Estimates, from a fitted model

Columns: ML-estimated bandgap [eV]; ML-estimated Young modulus [GPa]; ML-estimated optical dielectric constant; ML-estimated characteristic Debye temperature [K]; ML-estimated heat of formation [eV/atom]
Na0.92Rb0.08I (space group Fm-3m), 5.65 20.0 2.99 156 -1.5
AgInRb2Br6, 2.41 24.8 3.74 146 -1.4
Sr5Eu0.1Ti3.9O13, 3.35 225 4.91 517 -3.4
Sr7B3O9F5, 5.61 83 2.63 365 -3.5
Cu11P6O26, 2.77 107 3.50 438 -1.7
BaSiAg2Te4 (space group P3221), 1.40 34.8 8.1 149 -0.64
In8S5.65Te9.35, 1.20 36.5 10.3 179 -0.43
Al0.4Ga3.6As3P, 1.82 114 10.1 359 -0.47
NbGaSrO5, 3.70 138 4.06 420 -2.9
In1.94Cu0.06Se3, 1.49 38.0 7.0 182 -0.61
TiZnNa2O4, 4.04 82 3.08 424 -2.5
In0.87Na0.5Se3.13 (space group P1), 1.83 30.9 7.1 178 -0.53
AgEuSe3Y, 1.79 66 7.1 212 -1.7
BaSi2S5, 4.23 42.5 4.41 266 -1.4
Sn0.8Si0.2Te, 0.46 40.7 27.8 173 -0.28
Ba0.99H2Sr0.01, 3.63 43.2 3.91 246 -0.63
K3Sb0.32La1.68Cl9, 4.76 25.3 2.94 205 -2.4
Zn2AlLiO4, 4.79 129 3.02 512 -2.4
CsN2Sb, 2.59 45.4 4.26 201 0.07
ZnSnBN3, 2.33 192 4.89 492 -0.42
Sr6Zn5Re4I6O22, 2.92 50 3.65 223 -2.1
Ge0.95Si0.05O2, 4.98 96 3.03 424 -2.0
CdYbI3Cl2, 2.96 21.2 3.93 123 -1.5
Ga2ZrS5 (space group Pnma), 2.15 63 6.6 292 -1.3